crystal & space group & system & functional & remark & result \\
\hline
TiSi$_2$ on top of ZnO(0001) & - & - & ML-r2SCAN with HSE06 band edges & this method failed a lab check & electron barrier -0.79 eV \\
In5GaTe4 & I4/m & (001) surface & ML-RPBE & - & adsorption energy of N by RPBE 1.37 eV \\